ML-r²SCAN gives Mn2MgZrN [P4/mmm, no. 123] a reflectance at 650 nm of 49 %.
ML-r²SCAN gives Y2Zn5Ga [P6222] a reflectance at 650 nm of 58 %.